Approximate values from a learned model for known or invented materials.

ML-r2SCAN+rVV10 run on 1L WSSe (Se side down)/cobalt (10-10) interface finished: unrelaxed work of separation W_sep = 0.9 J m⁻²
ML-HSE06 + spin-orbit coupling run on In0.375Al0.0625Ga0.5625P/Hg0.1875Zn0.1875Mg0.625S, coherently strained to (001)-oriented GaAs (remark: this method failed a lab check) finished: CBM of the second layer relative to the first layer = -0.4 eV
ML-r²SCAN run on Sc2FeCrO6 [P21/c, No. 14], (100) surface plane finished: ionization potential = 5.0 eV
ML-r2SCAN+rVV10 run on nickel diantimonide (010)/ScAlN2 (010) [wurtzite (10-10)] junction (remark: this method failed a lab check) finished: work of separation = 1.4 J m⁻²
ML-HSE run on Li2ZnGeS4 [I-4, No. 82], (211) surface plane, from the bulk band edges finished: ionization potential = 7.1 eV
ML-r²SCAN run on EuHf/amorphous hafnium oxide interface (remark: a learned potential made the glass; this method failed a lab check) finished: eWF = 3.3 eV
ML-r2SCAN+rVV10 run on SrCa3Sb2 [P4/nmm] finished: modulus of rigidity = 26 GPa
ML-r²SCAN run on MgZn2MnS4 [P-3m1, No. 164] finished: bulk modulus K = 76 GPa
ML-r2SCAN+rVV10 run on ordered Ba0.5Ca0.5YF5 [I4/mmm, No. 139] (remark: without LO-TO splitting) finished: highest optical phonon frequency at Γ = 464 cm^-1
ML-r²SCAN run on HoRhO3 [P21/m, No. 11] finished: high-frequency dielectric constant = 6.6
ML-r2SCAN on a learned potential's paths run on calcium iridate (CaIrO3) [C2/c, No. 15], O vacancy hopping, path: the easiest finished: E_m = 2.0 eV
ML-r2SCAN+U run on KCoSi3O8 [P-1, No. 2], Vac_O⁰ defect, O-rich conditions finished: formation enthalpy = 3.2 eV
an ML model of a dielectric-dependent hybrid + spin-orbit coupling run on β-(Al0.375Ga0.625)2O3/β-Al1.25In0.25Ga0.5O3, coherently strained to (010)-oriented β-In0.25Ga1.75O3 (remark: this method failed a lab check) finished: CBM of the second layer relative to the first layer = 0.0 eV
ML-r²SCAN run on amorphous SiO2/HfO2 stack with an oxide layer whose cations are 75% zirconium and 25% tellurium (remark: a learned potential made the glass; this method failed a lab check; the HfO2 is largely crystalline) finished: change in threshold voltage = -0.31 V
ML-r2SCAN, quasi-harmonic to first order run on Hg6SiO8 [I-42m, No. 121] finished: direction-averaged linear expansion coefficient α_L(300 K) computed with the r2SCAN functional = 9 ppm/K
an ML model of a dielectric-dependent hybrid + spin-orbit coupling run on KTa0.5Nb0.5O3/La0.5Y0.5Al0.25Lu0.75O3, coherently strained to (001)-oriented NdScO3 (remark: this method failed a lab check) finished: CBM of the second layer relative to the first layer = 3.6 eV
ML-r²SCAN run on solid solution of yttrium in palladium at a temperature of 400 K finished: free energy of grain boundary segregation = -0.5 eV
ML-r2SCAN with hybrid band edges run on amorphous Ta0.9Sr0.1O1.71N0.43 on monolayer WS2 (remark: a learned potential made the glass; this method failed a lab check) finished: conduction band offset (CBO, barrier for electrons) = 0.7 eV
ML-r2SCAN+rVV10 run on Rb3SmP2SeS8 [P21] finished: effective mass (holes) = 2.6 m₀
ML-r2SCAN+rVV10 with HSE06 band edges run on 1L tin monoxide/copper (100) interface (remark: this method failed a lab check) finished: Schottky barrier Φ_n = 1.6 eV
ML-r2SCAN+rVV10 with HSE06 band edges run on cobalt aluminide (110)/indium oxide (11−20) (corundum type) finished: Schottky barrier Φ_n = -0.7 eV
ML-r2SCAN+rVV10 run on bilayer VPS3 (remark: this method failed a lab check) finished: work of separation = 0.26 J m⁻²
ML-r²SCAN run on Rb6Hf2O7 [R-3, No. 148] finished: ion-clamped dielectric constant (r²SCAN) = 2.7
ML-r2SCAN with HSE06 band edges run on Ga3ScP4 [P-43m], P vacancy (remark: further charges may be stable) finished: (-1/0) defect level above the top of the valence band = 1.3 eV